Throughout this document, values are a machine-learned model's estimates of what the named functional would produce, not calculations or measurements. Some random noise has been added.

If estimated HSE06 is used for α-Al2O3 with P occupying one O site sitting right next to Fe substituting for Al, the resulting binding energy (energy released when two neutral defects form a neutral pair) is 2.0 eV.
The estimated r2SCAN value of the separation energy per unit area (after relaxation, impurity kept on the side that minimizes the energy) for Rh(001) in contact with B-ended NbB2(0001) (aluminium diboride structure) across an interface containing 4.3 atoms/nm² of Cl (remark: not checked against measurements) is about 1.6 J/m².
Note that the estimated HSE06 binding energy (energy released when two neutral defects form a neutral pair) for the 1NN complex of substitutional Br with one F atom in an interstitial position in silicon is 2.6 eV.
Next is the Ta_i defect where Yb3Ge5 meets Ge(001) (remark: an idealized interface), where estimated r2SCAN puts the dopant segregation energy (positive if the dopant prefers the semiconductor interior to every interface site) at -2.1 eV.
Question: For interstitial Li bound to a monovacancy with one N substituted in its first shell in germanium, what is the sequential binding energy (energy with which the preformed neutral cluster holds one further neutral interstitial) in estimated HSE06? Answer: 2.53 eV.
The estimated r2SCAN+rVV10 value of the work of adhesion (energy per area to part the interface into relaxed surfaces, leaving the impurity where the energy is lower) for an overlayer of Zr(0001) on Hf-ended HfB2(0001) (aluminium diboride structure) with 1.0e15 atoms/cm² of N at the buried interface (remark: this method has passed no lab check, and failed one on pairs that react) is about 4.55 J/m2.
Question: For one Zn atom in place of a host W atom and the Zn interstitial side by side in WS2 (P63/mmc), what is the binding energy (energy released when two neutral defects form a neutral pair) in estimated HSE06? Answer: about 2.4 eV.
In estimated HSE06, the defect-pair binding energy (all species neutral, positive for attraction) associated with GeO2 (P42/mnm) containing the Sb-on-O substitution and an extra Cr atom between lattice sites as nearest neighbours is 0.8 eV.
Note that the estimated r2SCAN solute segregation energy (energy with the dopant at its preferred interface site less that with it in the semiconductor) for substitutional Te placed at the Zr5Ge3-on-Si(110) interface (remark: an idealized interface) is -2.0 eV.
Applied to the O interstitial and a single In atom replacing Si on neighbouring sites in SiGe, ordered as zinc blende (the real alloy is random), estimated HSE06 gives the neutral-pair binding energy (positive when the pair is more stable than its separate neutral parts) as 0.7 eV.
